Surrogate-model predictions

- monoclinic ZrO2, P_O substitutional defect directly beside Hf on the Zr sublattice: surrogate HSE06 (remark: shallow levels aren't counted) ε(+7/+5) measured down from the conduction band edge 3.81 eV
- silicon, Ag on Si's site next to interstitial Cu: estimated HSE06 (remark: shallow levels aren't counted) depth of the +1/0 level below the CBM 0.73 eV
- zircon, ZrSiO4, 1NN complex of Sc occupying one Si site with the O vacancy: ML-HSE06 (remark: shallow levels aren't counted) E_C − ε(+1/-1) 2.44 eV
- bixbyite In2O3, Cr_i interstitial beside Be on the In site: ML-estimated HSE06 (remark: shallow levels aren't counted) CBM-referenced depth of ε(+2/+1) 0.74 eV
- monoclinic HfO2 in P21/c, complex of a Br atom occupying an O site and a missing O atom: estimated HSE06 (remark: shallow levels aren't counted) transition level below conduction band (+5/+3) 5.45 eV
- alpha-Al2O3 in R-3c, nearest-neighbour pair of the Cu_i defect and P on the Al sublattice: ML-estimated HSE06 (remark: shallow levels aren't counted) +4/+3 transition level relative to the CBM (downward) 6.24 eV
- h-BN in P63/mmc, substitutional O on the N site paired with a single Nb atom replacing B at nearest-neighbour distance: ML-estimated HSE06 (remark: shallow levels aren't counted) transition level below conduction band (0/-1) 1.58 eV
- wurtzite BeO in P63mc, Nb on Be's site next to interstitial Cu: estimated HSE06 (remark: shallow levels aren't counted) transition level below conduction band (+2/+1) 4.1 eV
- β-Ga2O3, vacancy left by a missing Ga atom adjacent to substitutional W on the Ga site: ML-estimated HSE06 (remark: shallow levels aren't counted) depth of the +1/0 level below the CBM 2.9 eV
- Hf0.5Zr0.5O2 in hafnia's polar orthorhombic form, with Hf and Zr in alternate (001) planes, first-neighbour pair formed by Ga substituting for Hf and the Ca_Hf substitutional defect: ML-predicted HSE06 (remark: shallow levels aren't counted) CBM-referenced depth of ε(-1/-3) 3.96 eV
- wurtzite AlN, Sr occupying one Al site as a nearest neighbour of a single Li atom replacing Al: surrogate HSE06 (remark: shallow levels aren't counted) -2/-3 transition level relative to the CBM (downward) 2.77 eV
- 4H-SiC in P63mc, Al on C's site next to P on Si's site: estimated HSE06 (remark: shallow levels aren't counted) E_C − ε(+1/0) 2.24 eV
- anatase TiO2, magnesium at a titanium site paired with a carbon interstitial: ML-HSE06 (remark: shallow levels aren't counted) E_C − ε(0/-1) 0.06 eV
- zinc-blende SiGe, complex of an O_Ge substitution and a P_Ge substitution, an ordered alloy: estimated HSE06 (remark: shallow levels aren't counted) E_C − ε(+2/+1) 1.1 eV